Neural-network predictions for known or invented materials (not simulated directly)

[ML-r2SCAN+D3] Se43Te31Ge16Sb7As3 glass (remark: a learned potential made the glass): formation energy = -0.06 eV/atom
[ML-DFT-r2SCAN] Al2O3-GeO2-Y2O3 glass (molar ratio 40:40:20) (remark: a learned potential made the glass): formation energy = -3.02 eV/atom